Estimated by a model fitted to DFT

monoclinic InGa3N4 (010) [wurtzite (11-20)] covered by hexagonal Ti (10-11)
functional: ML-estimated r2SCAN+rVV10
remark: this method failed a lab check: work of separation
work of separation: 3.99 J/m²

Fd-3m YPt2(100) on Pm-3m MgAg(100)
functional: ML-estimated r2SCAN+rVV10
work of separation: 2.68 J/m²